Approximate values: calculated results with some random noise added.

In the case of Cl migration by the vacancy mechanism in Al2O3 (C2/m, θ-phase, on O's site, paired with a vacancy of O, charge +1) (remark: At the highest saddle the closed shell isn't the lowest electronic state), the highest saddle-point energy for solute jumps from approximate HSE06 is 3.55 eV.
Approximate r2SCAN highest saddle-point energy for solute jumps for vacancy-mediated As diffusion on the N sublattice in zinc-blende BN (F-43m, singly positive): about 4.5 eV.
With approximate r2SCAN, the highest saddle-point energy for solute jumps for vacancy-mediated Cl diffusion on the O sublattice in tetragonal SrTiO3 (I4/mcm, triply positive) (remark: The guest and the vacancy have formal charges of one sign, so they may repel, and be kept together only by the definition) is about 0.64 eV.
The approximate HSE06 functional places the highest saddle-point energy for solute jumps for F migration by the vacancy mechanism in ZrO2 (P42/nmc, tetragonal, on O's site, paired with a vacancy of O, charge +1) (remark: At the highest saddle the closed shell isn't the lowest electronic state) at 2.0 eV.
For the highest saddle-point energy for solute jumps of vacancy-mediated As diffusion on the N sublattice in orthorhombic Si2N2O (Cmc21, singly positive) (remark: The program warned of excitonic_instability at the lowest form or on the highest hop, so an electronic state may not be the lowest; At the highest saddle the closed shell isn't the lowest electronic state), approximate HSE06 yields 4.22 eV.
In the approximate r2SCAN description of Hf migration by the vacancy mechanism in Sc2O3 (Ia-3, bixbyite, on Sc's site, paired with a vacancy of Sc, charge -2), the highest saddle-point energy for solute jumps is about 3.5 eV.
In the case of vacancy-mediated Ta diffusion on the Ti sublattice in rock-salt TiC (Fm-3m) (remark: The search reached its limit of time before it had tried every likely hop, so a lower path is likelier than usual; The C atoms round a vacancy of Ti can bond to each other in many ways, of which a search meets only some), the highest saddle-point energy for solute jumps from approximate r2SCAN is about 6.52 eV.
The predicted highest saddle-point energy for solute jumps for In migration by the vacancy mechanism in ZnS (F-43m, zinc-blende, on Zn's site, paired with a vacancy of Zn, charge -1), using approximate r2SCAN, is 0.5 eV.
The value we adopt for the approximate HSE06 highest saddle-point energy for solute jumps of vacancy-mediated As diffusion on the N sublattice in hexagonal BN (P63/mmc, singly positive) is about 3.73 eV.
The approximate HSE06 data give the highest saddle-point energy for solute jumps for vacancy-mediated Al diffusion on the Ga sublattice in β-Ga2O3 (C2/m, triply negative) (remark: r2SCAN's barrier changed by -0.31 eV from the smaller supercell to the larger, so it may not be converged in the cell's size) as 2.1 eV.
